Properties predicted by machine learning for possibly hypothetical materials:

Sc$_{16}$Zn$_{2}$Si$_{3}$Ru$_{11}$ (P3m1, trigonal) by ML-r2SCAN => g(E$_{F}$) 0.400 per eV per atom
Al$_{6}$Mg$_{2}$Ge (Immm, orthorhombic) by ML-r2SCAN => g(E$_{F}$) 0.377 per eV per atom
RuVTe$_{2}$ (P$\bar{4}$m2, tetragonal) by ML-r2SCAN+rVV10 => g(E$_{F}$) 0.537 per eV per atom
NiPd$_{6}$Ta (I4/mmm, tetragonal) by ML-r2SCAN => g(E$_{F}$) 0.406 per eV per atom